Estimated by a model fitted to DFT

- film of monoclinic MoO2 (100) on monoclinic NbTe2 (20-1): ML-predicted r2SCAN+rVV10 separation work 0.5 J m-2
- Im-3m Mo(110) on F-43m AlP(111)A: ML-predicted r2SCAN+rVV10 (remark: this method failed a lab check: work of separation) separation work 3 J m-2
- film of tetragonal AgLaOS (102) on cubic SrS (100): ML-predicted r2SCAN+rVV10 separation work 0.6 J m-2
- film of hexagonal HfB2 (0001) on trigonal SiTe2 (0001): ML-predicted r2SCAN+rVV10 separation work 3 J m-2
- film of rhombohedral As (0001) on rhombohedral YOF (01-12): ML-predicted r2SCAN+rVV10 (remark: this method failed a lab check: work of separation) separation work 0.5 J m-2
- Os (0001) bonded to Mo2N (101): ML-predicted r2SCAN+rVV10 (remark: this method has passed no lab check, and failed one on pairs that react) ideal work of separation (W_sep) 4.5 J m-2
- Fd-3m YPt2(111) on Fd-3m NdMg2(111): ML-predicted r2SCAN+rVV10 separation work 3.1 J m-2
- film of cubic V3Sn (110) on tetragonal Zr3GeO8 (001): ML-predicted r2SCAN+rVV10 (remark: this method failed a lab check: work of separation) separation work 2.9 J m-2
- film of cubic LaPd3 (110) on tetragonal ZnGa2Te4 (100): ML-predicted r2SCAN+rVV10 (remark: this method failed a lab check: work of separation) separation work 1.7 J m-2
- film of cubic ZnSe2 (100) on tetragonal NiF2 (110): ML-predicted r2SCAN+rVV10 separation work 0.5 J m-2
- Cmcm ScSi(010) on Cmce CoGe2(111): ML-predicted r2SCAN+rVV10 separation work 2.2 J m-2
- film of orthorhombic YSi (010) on cubic RbCaF3 (110): ML-predicted r2SCAN+rVV10 (remark: this method failed a lab check: work of separation) separation work 0.8 J m-2